# Values estimated by a neural network for known or invented materials (not simulated directly)

Crystal  Space group  Method  Hole mass [m_e]
NaPaO₂S  P4mm, #99  ML-r²SCAN  1.29